# Learned estimates of DFT results for known or invented materials (not first-principles results)

Calculations on melt-quenched amorphous Hf0.52Zr0.48O1.607N0.262 with ML-r2SCAN meta-GGA (remark: a learned potential made the glass) yield a static dielectric constant of 23.4.

Calculations on a film of tetragonal Fe2B (101) on delafossite PtCoO2 (01-12) with ML-r²SCAN+rVV10 (remark: this method failed a lab check) yield a work of separation of 2.81 J/m².